# Learned estimates of DFT results for possibly hypothetical materials (not first-principles results)

With ML-r²SCAN, we obtain for the (001) surface of Mn5CoGe2 (space group Amm2) a work function of 4.01 eV.